In3Zn3Bi [C2/m] | ML-DFT-r2SCAN | plasma frequency 6.21 eV
interface between EuSi$_2$ and AlN (10$\bar{1}$0) | ML-r2SCAN with HSE06 band edges (remark: this method failed a lab check) | barrier height Φ$_{Bn}$ 2.34 eV
orthorhombic MgIn$_2$Sb$_2$S [Cmc2$_1$, orthorhombic] | ML-r2SCAN+rVV10 | incompressibility 45.9 GPa
Cd$_x$Mg$_{1-x}$Se (x = 0.875)/InP$_{1-x}$Sb$_x$ (x = 0.375) interface, (001) orientation, at the in-plane lattice constant of Al$_{0.75}$Ga$_{0.25}$Sb | ML-HSE06 + SOC (remark: this method failed a lab check) | valence band lineup (first layer measured from the second layer) -1.05 eV